Machine-learning estimates, not calculations

Calculations on the Ni-H pair (Niᵢ–Hᵢ) in monoclinic HfO₂ with estimated HSE06 yield an E_b for (Hᵢ-Niᵢ)⁻ from Hᵢ⁻ + Niᵢ⁰ (positive if bound) of 0.46 eV. With ML-predicted HSE06, we obtain for Be on Si's site next to N on C's site in 3C-SiC (F-43m) an E_b for (Be(Si)-N(C))⁻ from Be(Si)²⁻ + N(C)⁺ (positive if bound) of 1.79 eV. With surrogate HSE06, we obtain for Fe on Al's site next to interstitial Cu in alpha-Al2O3 (R-3c) an E_b for (Fe(Al)-Cuᵢ)³⁻ from Fe(Al)²⁻ + Cuᵢ⁻ (positive if bound) of 0.65 eV.